Machine-learning estimates, not calculations

Q: What does ML-predicted r2SCAN+rVV10 give for a layered LiNbO₂(0001)/cubic CsF(100) junction?
A: The ideal work of separation (W_sep) is 0.74 J/m2.

Task: estimate the ML-predicted r2SCAN+rVV10 result for a cubic LaPd₃(100)/cubic FeCo(110) junction.
Answer: ideal work of separation (W_sep) 3.09 J/m2

Q: What does ML-predicted r2SCAN+rVV10 give for an orthorhombic CaAg(010)/orthorhombic PtGe₂(110) junction?
A: The ideal work of separation (W_sep) is 1.92 J/m2.

Q: What does ML-predicted r2SCAN+rVV10 give for Ir(111) on CaTiO3(100) (orthorhombic perovskite structure) (remark: this method failed a lab check: a work of adhesion's change between two substrates)?
A: The separation work is 1.06 J/m2.

Q: What does ML-predicted r2SCAN+rVV10 give for Fm-3m Co2MnSn(100) on Fm-3m TaN(100)?
A: The ideal work of separation (W_sep) is 4.09 J/m2.

Q: What does ML-predicted r2SCAN+rVV10 give for a Pt(001)/Mo₂C(101) stack (remark: this method has passed no lab check, and failed one on pairs that react)?
A: The separation work is 4.57 J/m2.

Q: What does ML-predicted r2SCAN+rVV10 give for I4/mmm NbPd3(112) on P-3m1 Tm2O2S(01-11) (remark: this method failed a lab check: work of separation)?
A: The ideal work of separation (W_sep) is 1.89 J/m2.

Task: estimate the ML-predicted r2SCAN+rVV10 result for an anti-ThCr2Si2-type Gd₂BiO₂(103)/orthorhombic Li₂PdO₂(001) junction (remark: this method failed a lab check: work of separation).
Answer: ideal work of separation (W_sep) 1.07 J/m2

Task: estimate the ML-predicted r2SCAN+rVV10 result for a tetragonal NbP(101)/trigonal ZrTe₂(0001) junction.
Answer: ideal work of separation (W_sep) 0.63 J/m2

Task: estimate the ML-predicted r2SCAN+rVV10 result for a tetragonal NbPd₃(001)/trigonal La₂O₂Se(01-11) junction (remark: this method failed a lab check: work of separation).
Answer: ideal work of separation (W_sep) 2.08 J/m2

Q: What does ML-predicted r2SCAN+rVV10 give for a tetragonal TaRu(101)/hexagonal Dy(0001) junction?
A: The ideal work of separation (W_sep) is 3.51 J/m2.

Q: What does ML-predicted r2SCAN+rVV10 give for an orthorhombic antiperovskite Ba₃GeO(010)/orthorhombic Ag₂BaSnSe₄(001) junction?
A: The ideal work of separation (W_sep) is 1.29 J/m2.